Predictions of a model fitted to DFT for real and hypothetical materials.

P-3m1 SrZn2As2(0001) with a P63/mmc Cd(0001) overlayer was studied in ML-r²SCAN+rVV10 (remark: this method failed a lab check), where its interfacial work of separation equals 0.79 J m⁻².
amorphous Ba70Cu25Si5 oxide was studied in ML-r²SCAN+rVV10 (remark: a learned potential made the glass), where its gravimetric density equals 5.49 g cm⁻³.
melt-quenched amorphous Y0.68Si0.18Hf0.14O1.4N0.173 was studied in ML-r²SCAN+rVV10 (remark: a learned potential made the glass), where its gravimetric density equals 5.42 g cm⁻³.
Pb4Rh3ZnLiF20 (I4/m, #87) was studied in ML-r2SCAN meta-GGA, where its enthalpy of formation equals -2.28 eV/atom.
a Ga4As3P(110) slab (P-43m, #215) (from the bulk band edges) was studied in ML-HSE06 hybrid DFT, where its E_vac − E_VBM equals 5.40 eV.
monolayer PdSe2 on Pd(111) was studied in ML-r²SCAN+rVV10, where its rigid work of separation equals 1.81 J m⁻².
F on O's site in ZnSe3O9 (Cc) was studied in ML-r²SCAN with HSE06 band edges (remark: further charges may be stable), where its (0/+) CTL above the VBM equals 2.39 eV.
Within ML-r²SCAN, quasi-harmonic to first order, Au6CuPd2 (C2/m, #12) is found to have an average linear CTE at room temperature (r2SCAN) of 15.3 ×10⁻⁶ K⁻¹.
Within ML-r2SCAN meta-GGA, LaAu2In (Cmcm) is found to have a bulk modulus of 85 GPa.
Within ML-r2SCAN meta-GGA, Sn2RhSc6 (P-62m, #189) is found to have a bulk modulus of 79 GPa.
Within ML-r2SCAN meta-GGA, IrNbCa (P4/nmm, #129) is found to have a shear modulus G of 33.6 GPa.
The (10-10) surface of HfTi7 (P-6m2) was studied in ML-r2SCAN meta-GGA, where its surface formation energy equals 2.08 J m⁻².
Within ML-HSE06 hybrid DFT, interstitial Cu in lanthanum diarsenide (P21/c, #14) (remark: further charges may be stable) is found to have a (0/+) CTL above the VBM of 0.34 eV.
Ba(OCN)2 (C2/c) was studied in ML-r2SCAN meta-GGA, where its hole mass equals 8.3 m_e.
Within ML-r²SCAN+rVV10, Pb2FrI5 (C2/m, #12) is found to have a low-frequency dielectric constant of 22.3.
amorphous Si71B17Zn8Ca4 oxide was studied in ML-r²SCAN+rVV10 (remark: a learned potential made the glass), where its formation energy equals -2.83 eV/atom.
Within ML-r2SCAN meta-GGA, an InAg3F8(0001) slab (R-3m, #166) is found to have a work function φ of 6.78 eV.
Mg4Ti2P3Pd24 (P4mm, #99) was studied in ML-r2SCAN meta-GGA, where its ħω_p equals 2.99 eV.
Within ML-r2SCAN meta-GGA, the a-SiO2/a-HfO2 heterostructure with a ternary oxide interlayer of 75 cation% Yb and 25 cation% Sn (remark: a learned potential made the glass; this method failed a lab check; the HfO2 is largely crystalline) is found to have a gate threshold voltage shift of -0.196 V.
Within ML-r²SCAN with HSE06 band edges, a Nb4N5 contact to InP(001) (remark: this method failed a lab check) is found to have a Schottky barrier to the conduction band of 0.41 eV.
Pd in Al at 500 K was studied in ML-r2SCAN meta-GGA, where its free energy of grain boundary segregation equals -0.38 eV.
Within ML-r²SCAN+rVV10 with HSE06 band edges, Ce(001) on baddeleyite-structured HfO2(−111) is found to have a Schottky barrier to the conduction band of 1.25 eV.
the In0.5625Al0.1875Ga0.25As0.8125P0.1875–GaSb0.375As0.625 heterointerface, strained to InP (001) was studied in ML-HSE06 with spin–orbit coupling (remark: this method failed a lab check), where its CBO (GaAs0.625Sb0.375 relative to In0.5625Al0.1875Ga0.25As0.8125P0.1875) equals 0.12 eV.
melt-quenched amorphous Sb32Ge12As9Te42Si5 was studied in ML-r²SCAN+D3 (remark: a learned potential made the glass), where its formation energy equals 0.04 eV/atom.